# Predictions of a model fitted to DFT for real and hypothetical materials (not first-principles results)

We ran ML-r²SCAN with HSE06 band edges on YSn3 on c-BN(001) (remark: this method failed a lab check) and found that its barrier height ΦBn is 3.46 eV.
We ran ML-r²SCAN with HSE06 band edges on SnP3 deposited on 4H-SiC(000-1) (remark: this method failed a lab check) and found that its barrier height ΦBn is 0.85 eV.
When TiH2 on GaSb(110) is calculated with ML-r²SCAN with HSE06 band edges (remark: this method failed a lab check), the barrier height ΦBn is 0.26 eV.
We ran ML-r²SCAN with HSE06 band edges on WB2 deposited on GaN(0001) (remark: this method failed a lab check) and found that its barrier height ΦBn is 1.41 eV.
When VIr deposited on CdS(0001) is calculated with ML-r²SCAN with HSE06 band edges (remark: this method failed a lab check), the barrier height ΦBn is 0.00 eV.
We ran ML-r²SCAN with HSE06 band edges on YTe on AlP(001) (remark: this method failed a lab check) and found that its barrier height ΦBn is 0.49 eV.
We ran ML-r²SCAN with HSE06 band edges on YGe on β-Ga2O3(001) (remark: this method failed a lab check) and found that its barrier height ΦBn is -0.07 eV.
We ran ML-r²SCAN with HSE06 band edges on ScSi deposited on β-Ga2O3(100) (remark: this method failed a lab check) and found that its barrier height ΦBn is 0.03 eV.
When Gd3Si5 on O-terminated diamond(111) is calculated with ML-r²SCAN with HSE06 band edges (remark: this method failed a lab check; 4f levels left out), the barrier height ΦBn is 2.99 eV.
When AuGa2 deposited on GaN(0001) is calculated with ML-r²SCAN with HSE06 band edges (remark: this method failed a lab check), the barrier height ΦBn is 0.93 eV.
When VNi2Ga deposited on Cd2SeTe(110) is calculated with ML-r²SCAN with HSE06 band edges (remark: this method failed a lab check), the barrier height ΦBn is -0.26 eV.
We ran ML-r²SCAN with HSE06 band edges on ZrRu2 deposited on c-BN(001) (remark: this method failed a lab check) and found that its barrier height ΦBn is 3.59 eV.
When ScCo deposited on SiGe(110) is calculated with ML-r²SCAN with HSE06 band edges (remark: this method failed a lab check), the barrier height ΦBn is 0.46 eV.
We ran ML-r²SCAN with HSE06 band edges on LaSe on Ge(110) (remark: this method failed a lab check) and found that its barrier height ΦBn is 0.75 eV.
When Ni3Ge deposited on 6H-SiC(000-1) is calculated with ML-r²SCAN with HSE06 band edges (remark: this method failed a lab check), the barrier height ΦBn is 0.94 eV.
We ran ML-r²SCAN with HSE06 band edges on HfGe2 deposited on Si(111) (remark: this method failed a lab check) and found that its barrier height ΦBn is 0.43 eV.